{"formula": "La2MgSb4", "sg": "P-4m2, #115", "xc": "ML-r2SCAN+rVV10", "remark": "probably metallic, and in good metals electrons carry most of the heat", "minimum lattice thermal conductivity [W/mK]": 0.48}
{"formula": "In5Mo2O12", "sg": "Pmn21, #31", "case": "temperature: 300 K", "xc": "ML-r2SCAN+U", "phonon frequency at which cumulative κ_lat reaches 90% of the total [cm⁻¹]": 155}
{"formula": "Ti4AlNO2", "sg": "P63/mmc, #194", "xc": "ML-r2SCAN", "lowest free-carrier plasma energy [eV]": 2.0}
{"formula": "ordered Ga0.75Al0.25N", "sg": "Pm, #6", "case": "point defect O_N, at the allowed chemical potentials that minimize its formation energy", "xc": "ML-r2SCAN with HSE06 band edges", "remark": "further charges may be stable", "ΔE_f(q = -1) with the Fermi energy at the VBM [eV]": 6.3}